| compound | symmetry | system | functional | result |
|---|---|---|---|---|
| BaAl9Bi2Sb7Te | No. 160 | at 300 K | ML-r²SCAN | monoisotopic lattice thermal conductivity 10 W/mK |
| BaAlGe2AsO9 | No. 4 | - | ML-r²SCAN | Tr(κ_L)/3 of the isotopically pure material at 300 K (BTE, r2SCAN functional) 2.7 W/mK |